Properties predicted by machine learning for real and hypothetical materials:

With ML-r²SCAN, we obtain for TlAsS2 in P-1, no. 2 (remark: without LO-TO splitting) a highest zone-center phonon frequency of 388 cm⁻¹.
With ML-r2SCAN+D3, we obtain for amorphous Si20Ga12Se68 (remark: a learned potential made the glass) an estimated gap without tail states of 1.96 eV.
With ML-r²SCAN, we obtain for a neutral Ag vacancy in Ba2AgSb4Ga3 in P-4m2 (Ag-rich) a formation energy of 0.04 eV.
Calculations on a Co2MnGa(110) contact to La2Hf2O7(110) with ML-r2SCAN+rVV10 with HSE06 band edges (remark: this method failed a lab check) yield an electron barrier of 2.48 eV.
Calculations on a β-(Al0.75Ga0.25)2O3/β-AlIn0.5Ga0.5O3 heterostructure, strained to β-Al0.5In0.25Ga1.25O3 (010) with an ML model of a dielectric-dependent hybrid + SOC (remark: this method failed a lab check) yield a hole barrier from the first layer into the second of -0.09 eV.
With ML-r²SCAN, we obtain for a neutral Pd vacancy in La3Pd3Zn2 in P-62m (Pd-rich) a formation energy of 1.75 eV.
Calculations on NaTl(SeO4)2 in C2/m with ML-r²SCAN yield a mean electron effective mass of 0.61 electron masses.
Calculations on the (170) surface of MnSi2 in Cmcm with ML-r²SCAN yield a surface energy of 1.60 J/m².
Calculations on YAl2N3 in Cmc2_1, no. 36 with ML-r²SCAN yield a shear modulus of 80 GPa.
Calculations on C4H7N3O5S in Cc, no. 9 with ML-r2SCAN+rVV10 yield a hole mass of 12.3 m_e.
Calculations on Y3InO6 in Cmc2_1, no. 36 with ML-r2SCAN+rVV10 yield a static dielectric constant of 15.0.
With an ML model of a dielectric-dependent hybrid + SOC, we obtain for a β-Al0.25In0.5Ga1.25O3/β-(Al0.625Ga0.375)2O3 heterostructure, strained to β-In0.25Ga1.75O3 (010) (remark: this method failed a lab check) a hole barrier from the first layer into the second of 0.17 eV.
With ML-r2SCAN+rVV10, we obtain for ZnCu2Ge4Te3Se3S in P1, no. 1 a shear modulus of 24.5 GPa.
Calculations on the single-layer MoS2/Ga0.9Ti0.1O0.94N0.4 interface with ML-r2SCAN with hybrid band edges (remark: a learned potential made the glass; this method failed a lab check) yield an electron barrier of 0.40 eV.
With ML-r²SCAN, we obtain for Na2MgSnSe4 in Pc, no. 7 (temperature: 300) a mean lattice thermal conductivity with one isotope of each element at 300 K by the Boltzmann equation in r2SCAN of 1.20 W/(m K).
Calculations on the FeI2 bilayer with ML-r2SCAN+rVV10 (remark: this method failed a lab check) yield a work of separation of 0.216 J/m².